Approximate values: calculated results with some random noise added.

Within approximate r2SCAN (VASP, unrelaxed, k points: 4), the change in electron Schottky barrier height for the Si0.5Ge0.5/amorphous Ti0.33(Si,Ge)0.67 interface (sample 4) with S in place of Si at site 1 of layer 4 (neighboring atoms: 1 Ge and 3 Si) comes to -0.45 eV.
The predicted E_mig for 3D diffusion for migration of the Na interstitial in zinc-blende boron arsenide (charge state +1), using approximate r2SCAN meta-GGA, is about 2.2 eV.
Note on a Σ5(210) grain boundary in Mo with O in hole 2: per-defect segregation energy with approximate r2SCAN (VASP, on a learned potential's structure, cutoff ev: 450, mesh ang: 32, semicore: True) is about -2.3 eV.
The value we adopt for the approximate r2SCAN+rVV10 with HSE06 band edges ΦBp of VNi3(001) [I4/mmm]/Y2Ge2O7(001) [P43212] (remark: this method failed a lab check: a barrier's change between two metals on one substrate) is 4.0 eV.
